Machine-learning estimates, not calculations

According to ML-r2SCAN+rVV10, Ta2Ni (211) [I4/mcm] grown on Pt3Si (11-1) [C2/m] has an ideal work of separation of 4.85 J m-2.
At the ML-r2SCAN+rVV10 level, LuMg (100) [Pm-3m] grown on PtAs2 (100) [Pa-3] (remark: this method failed a lab check: work of separation) shows an ideal work of separation of 3.11 J m-2.
According to ML-r2SCAN+rVV10, TaSb2 (10-1) [C2/m] grown on Ti2N (111) [P42/mnm] has an ideal work of separation of 2.7 J m-2.
At the ML-r2SCAN+rVV10 level, P4/nmm ZrSiSe(001) on I-42d CuInSe2(101) (remark: this method failed a lab check: work of separation) shows an ideal work of separation of 0.23 J m-2.
At the ML-r2SCAN+rVV10 level, V3B2 (201) [P4/mbm] grown on NbIr3 (100) [Pm-3m] shows an ideal work of separation of 5.65 J m-2.
According to ML-r2SCAN+rVV10, Zr5Si3 (10-11) [P63/mcm] grown on La (111) [Fm-3m] has an ideal work of separation of 2.48 J m-2.
According to ML-r2SCAN+rVV10, BaTiO3 (100) [P4mm] grown on PdP2O6 (210) [Pmna] has an ideal work of separation of 1.01 J m-2.
According to ML-r2SCAN+rVV10, Fm-3m ZrB12(110) on I-4 Ni3P(100) has an ideal work of separation of 3.75 J m-2.
At the ML-r2SCAN+rVV10 level, I41/amd Sn(101) on Fm-3m Li2O(111) (remark: this method failed a lab check: work of separation) shows an ideal work of separation of 0.36 J m-2.
According to ML-r2SCAN+rVV10, R-3m PtCoO2(0001) on Pnna GeAsSe(001) (remark: this method failed a lab check: work of separation) has an ideal work of separation of 2.69 J m-2.
At the ML-r2SCAN+rVV10 level, I41md NbP(001) on P-62m Pt2Ge(10-11) shows an ideal work of separation of 4.04 J m-2.
According to ML-r2SCAN+rVV10, InGaP2 (112) [P-4m2] [zincblende (110)] grown on La2O3 (110) [Ia-3] has an ideal work of separation of 1.43 J m-2.